Machine-learning estimates, not calculations

With ML-predicted r²SCAN+rVV10, we obtain for cubic LaNi<sub>2</sub> (110) deposited on tetragonal CsN<sub>3</sub> (110) (remark: this method failed a lab check: work of separation) a work of interfacial separation of 0.4 J/m².

Calculations on hexagonal LaCu<sub>2</sub> (0001) deposited on trigonal Ti<sub>3</sub>O (0001) with ML-predicted r²SCAN+rVV10 yield a work of interfacial separation of 3.6 J/m².

Calculations on rhombohedral BiFeO<sub>3</sub> (11-20) deposited on orthorhombic SrZrO<sub>3</sub> (001) with ML-predicted r²SCAN+rVV10 yield a work of interfacial separation of 2.5 J/m².

Calculations on the CuAu (101)/HfO<sub>2</sub> (001) (baddeleyite type) interface with ML-predicted r²SCAN+rVV10 (remark: this method failed a lab check: a work of adhesion's change between two substrates) yield a work of separation (WoS) of 1 J/m².

With ML-predicted r²SCAN+rVV10, we obtain for orthorhombic Ru<sub>5</sub>Si<sub>3</sub> (110) deposited on cubic SrF<sub>2</sub> (110) (remark: this method failed a lab check: work of separation) a work of interfacial separation of 1 J/m².

Calculations on Pnnm InS(010) on F-43m NbRuSb(110) with ML-predicted r²SCAN+rVV10 yield a work of interfacial separation of 2 J/m².

Calculations on Rh(001) on N-ended Ti3AlN(001) (antiperovskite structure) with ML-predicted r²SCAN+rVV10 (remark: this method has passed no lab check, and failed one on pairs that react) yield a work of separation (WoS) of 4.7 J/m².

With ML-predicted r²SCAN+rVV10, we obtain for bcc W (111) deposited on cubic TiRu (110) a work of interfacial separation of 4.5 J/m².

Calculations on tetragonal CrO<sub>2</sub> (110) deposited on orthorhombic Zn<sub>2</sub>SnO<sub>4</sub> (100) [spinel (110)] with ML-predicted r²SCAN+rVV10 (remark: this method failed a lab check: work of separation) yield a work of interfacial separation of 1.7 J/m².

Calculations on cubic TaC (100) deposited on trigonal Ti<sub>2</sub>O (01-11) with ML-predicted r²SCAN+rVV10 yield a work of interfacial separation of 2.8 J/m².